Estimates, from a fitted model

compound | ML-estimated thermal conductivity λ [W/(cm K)]
Cu$_{5}$HgP is 0.30
LaPdSb is 0.018
Ca$_{1.004}$Mg$_{0.982}$Fe$_{0.011}$Mn$_{0.0029}$Ru$_{0.0002}$C$_{2}$O$_{6}$ is 0.057
Ca0.84Mg0.16CO3 is 0.025
Ti2TbNO8 is 0.020
Zr$_{0.3}$Ti$_{0.7}$As$_{1.59}$Se$_{0.39}$ is 0.031
RbGd(SO4)2 is 0.024
Al$_{2}$GeO$_{5}$ is 0.08
Fe$_{4}$Ge$_{12}$Ho is 0.056
La$_{0.01}$Sr$_{1.99}$Nb$_{2}$O$_{7}$ is 0.014
FeGdNi [P$\bar{6}$2m, No. 189] is 0.10
InS$_{3}$Si [P$\bar{3}$, No. 147] is 0.016
Sn0.85Sr0.15Se is 0.0068
Bi$_{2}$Br$_{6}$Cl$_{3}$K$_{3}$ is 0.0032
Zn0.7Sr0.3O is 0.033
MnAsSe3 is 0.034
O$_{2}$RbY is 0.041
Fe$_{19}$O$_{31}$Rb$_{5}$ [C2/c, No. 15] is 0.047
GaAs$_{0.34}$Sb$_{0.66}$ is 0.12
LiTbTi2O6 [R-3c] is 0.022
KO$_{8}$SmW$_{2}$ is 0.026
Au1.12Cr0.588Cu0.392Sb0.9 is 0.10
Ca$_{0.99}$Cd$_{0.01}$Se is 0.08
BiFe3(LaO3)4 is 0.027